Estimates, from a fitted model

Table. ML-estimated heat conductivity [W m⁻¹ K⁻¹].
LiY0.72Lu0.28F4 is 4.34
Pd2SnSe3F2 is 2.29
As3PBr2N6 is 4.71
Tb1.88As0.12S3 is 1.31
SrCl1.98F0.02 is 1.96
Al5La3O12 is 6.8
Al2PtSe4 is 2.93
Zr0.13Ti0.87CoSb is 14.0
Ag7.4Cu0.6SiS6 is 0.270
KLaW2C3O14 is 2.13
Ta2Te (C2/m) is 6.1
Cu0.8Co0.2MnSb is 12.5
Ca2SbI is 1.85
CsGdTe2 is 1.10
As10Ni15Sr3 is 14.0
thallium tetrachlorozincate is 0.53